Surrogate-model predictions

With estimated r2SCAN+rVV10, we obtain for Pnnm FeSe2(001) on Pnma TlAgTe(101) a work of separation of 0.76 J/m².